Estimates for ideal, clean interfaces

Fm-3m Cu(100) on I41md NbP(001) by surrogate r²SCAN+rVV10 → work of separation 3.72 J/m²
LuRh$_{2}$(111) (Fd$\bar{3}$m)/Ag(111) (Fm$\bar{3}$m) junction by surrogate r²SCAN+rVV10 → work of separation 2.73 J/m²